crystal & space group & case & method & remark & result \\
\hline
Cu2ZnGeS4 & I-4 & Al on Ge's site & ML-r²SCAN with HSE06 band edges & further charges may be stable & transition level below conduction band (0/-1) 1.83 eV \\
Fm-3m Ag(111) deposited on P-3m1 AgScSe2(10-12) & - & - & ML-r²SCAN+rVV10 with HSE06 band edges & this method failed a lab check & hole barrier 0.76 eV \\
Sc2Zr5Al & Amm2 & - & ML-DFT (r2SCAN) & - & reflectance (550 nm) 57.2 % \\
GeAu(SO4)2 & C2/m & (10-1) surface, from the bulk band edges & ML-DFT (r2SCAN) & - & electron affinity 5.29 eV \\